Approximate values from a learned model for known or invented materials (not calculations).

[ML-r2SCAN+U] FeTi(AsO4)2 (space group #11): elastic constant (C66) = 36 GPa
[ML-r2SCAN] Y4PdAl (space group #216): states at the Fermi level = 0.9 per eV per atom
[ML-r2SCAN] PdRu5Cu6 (space group #57): highest plasma frequency = 4.8 eV
[ML-r2SCAN+SOC] BaInMgSe2S (space group #63): r2SCAN gap with the coupling = 0.5 eV
[ML-r2SCAN shifted to the HSE06 gap] AgYF4 (space group #65): direct absorption at 589 nm = 0 per μm
[ML-r2SCAN] Ba15Cu8Pd12Pt4 (space group #51): highest plasma frequency = 2.1 eV
[ML-r2SCAN] CaNiZn (space group #12): mean interband ε2 from 800 to 2500 nm = 31
[ML-r2SCAN+rVV10] RuSi(100) with a MgCN2(01-12) overlayer: shortest distance across = 2.0 Å